## Pd₂Cu₃Zn [C2/m, No. 12]
ML-r2SCAN meta-GGA results
plasma frequency: 6.1 eV

## rhodium in nickel at 900 K
ML-r2SCAN meta-GGA results
free energy of segregation to grain boundaries: -0.2 eV